Machine-learning estimates, not calculations

{"formula": "SnF3 (100)/BaZrO3 (110)", "xc": "ML-estimated r2SCAN+rVV10", "work of separation W_sep [J/m^2]": 1.3}
{"formula": "SnSe2 (0001)/CaMg2As2 (10-11)", "xc": "ML-estimated r2SCAN+rVV10", "work of separation W_sep [J/m^2]": 0.45}
{"formula": "Cu (111)/Rh2P (110)", "xc": "ML-estimated r2SCAN+rVV10", "work of separation W_sep [J/m^2]": 2.91}
{"formula": "BaO (100)/BaMgF4 (010)", "xc": "ML-estimated r2SCAN+rVV10", "work of separation W_sep [J/m^2]": 0.42}
{"formula": "NbPd3 (001)/InGaAs2 (001) [zincblende (100)]", "xc": "ML-estimated r2SCAN+rVV10", "remark": "this method failed a lab check: work of separation", "work of separation W_sep [J/m^2]": 2.6}
{"formula": "ScSb (100)/MgSe (100)", "xc": "ML-estimated r2SCAN+rVV10", "remark": "this method failed a lab check: work of separation", "work of separation W_sep [J/m^2]": 0.36}
{"formula": "MgCu2 (110)/SrPd5 (0001)", "xc": "ML-estimated r2SCAN+rVV10", "work of separation W_sep [J/m^2]": 3.65}
{"formula": "AgAuF4 (100)/Cs2PtC2 (10-10)", "xc": "ML-estimated r2SCAN+rVV10", "work of separation W_sep [J/m^2]": 0.86}
{"formula": "Ti3InN (111)/YCuO2 (10-10)", "xc": "ML-estimated r2SCAN+rVV10", "remark": "this method failed a lab check: work of separation", "work of separation W_sep [J/m^2]": 2.24}
{"formula": "In (001)/InBr (010)", "xc": "ML-estimated r2SCAN+rVV10", "remark": "this method failed a lab check: work of separation", "work of separation W_sep [J/m^2]": 0.45}
{"formula": "Sn (110)/In (110)", "xc": "ML-estimated r2SCAN+rVV10", "work of separation W_sep [J/m^2]": 1.13}
{"formula": "Pt (110)/TlInTe2 (110)", "xc": "ML-estimated r2SCAN+rVV10", "remark": "this method failed a lab check: work of separation", "work of separation W_sep [J/m^2]": 2.49}
{"formula": "ScAlO3 (001)/Cs2TeCl6 (110)", "xc": "ML-estimated r2SCAN+rVV10", "work of separation W_sep [J/m^2]": 0.36}
{"formula": "TiGa3 (112)/Ti2InN (0001)", "xc": "ML-estimated r2SCAN+rVV10", "work of separation W_sep [J/m^2]": 3.89}
{"formula": "ThSe2 (001)/BaAgP (0001)", "xc": "ML-estimated r2SCAN+rVV10", "work of separation W_sep [J/m^2]": 1.14}
{"formula": "Sb2Se3 (101)/cubic ZnS (110)", "xc": "ML-estimated r2SCAN+rVV10", "work of separation W_sep [J/m^2]": 0.28}